Neural-network predictions for materials that may not exist

compound & space group & method & result \\
\hline
ScNiIr2B & P4/mmm & ML-r2SCAN & unscreened intraband plasma energy 1.82 eV \\
Be2GeS4 & #31 & ML-r2SCAN & atomization energy per atom 4.18 eV/atom \\
TiMg2SrH8 & #164 & ML-r2SCAN shifted to the HSE06 gap & ideal solar cell efficiency for a 0.5 μm thick absorber with direct absorption only 14.8 % \\
Ru4Mg17Ce2 & #121 & ML-r2SCAN & average sound velocity 3.35 km s⁻¹ \\